Estimates for ideal, clean interfaces

| Crystal | Functional | Remark | W_sep [J/m^2] |
|---|---|---|---|
| SrTl (111)/CaAg (001) interface | ML-r2SCAN+rVV10 | - | 1.4 |
| Au (110)/Zr (0001) interface | ML-r2SCAN+rVV10 | - | 4 |
| TiAl (001)/Ir2P (111) interface | ML-r2SCAN+rVV10 | - | 5.1 |
| Sc3InN (100)/ZrSe2 (0001) interface | ML-r2SCAN+rVV10 | this method failed a lab check: work of separation | 1.5 |
| Pt3Si (110)/Mg (0001) interface | ML-r2SCAN+rVV10 | - | 3.3 |
| WN (10-12)/BaSnO3 (110) interface | ML-r2SCAN+rVV10 | this method failed a lab check: work of separation | 3.5 |
| Gd2BiO2 (101)/MgBe2N2 (10-11) interface | ML-r2SCAN+rVV10 | this method failed a lab check: work of separation | 0.6 |
| ThIr5 (0001)/CoGa3 (111) interface | ML-r2SCAN+rVV10 | - | 4.2 |
| RuAl (100)/Cr2AlC (10-10) interface | ML-r2SCAN+rVV10 | - | 3.6 |
| ZnP2 (001)/ScNbO4 (110) interface | ML-r2SCAN+rVV10 | - | 0.6 |
| CoSn (20-21)/BiInO3 (010) interface | ML-r2SCAN+rVV10 | this method failed a lab check: work of separation | 1.3 |
| Ta (110)/BeSiN2 (100) interface | ML-r2SCAN+rVV10 | this method failed a lab check: work of separation | 3.3 |